CsBiTe2 (#194); ML-r2SCAN+rVV10; average lattice thermal conductivity κ_L at 300 K without isotope scattering (Boltzmann transport equation, r2SCAN) 1.05 W/m-K
ZnAlAsTe (#160), temperature: 300; ML-r2SCAN+rVV10; average lattice thermal conductivity κ_L at 300 K without isotope scattering (Boltzmann transport equation, r2SCAN) 24.3 W/m-K
LiNaCdSnSe4 (#82), temperature: 300; ML-DFT-r2SCAN; average lattice thermal conductivity κ_L at 300 K without isotope scattering (Boltzmann transport equation, r2SCAN) 1.74 W/m-K
CsHTe (#87), T = 300 K; ML-DFT-r2SCAN; lattice thermal conductivity without isotope scattering 0.71 W/m-K
YRuO4 (#127); ML-DFT-r2SCAN; average lattice thermal conductivity κ_L at 300 K without isotope scattering (Boltzmann transport equation, r2SCAN) 4.0 W/m-K
TlCrS3 (Pnma), at 300 K; ML-r2SCAN+rVV10; lattice thermal conductivity without isotope scattering 2.35 W/m-K
CuIn2PSe2 (#119), T = 300 K; ML-DFT-r2SCAN; lattice thermal conductivity without isotope scattering 9.0 W/m-K
Ba2Sr2ScNb2TlO12 (Fm-3m); ML-DFT-r2SCAN; average lattice thermal conductivity κ_L at 300 K without isotope scattering (Boltzmann transport equation, r2SCAN) 2.42 W/m-K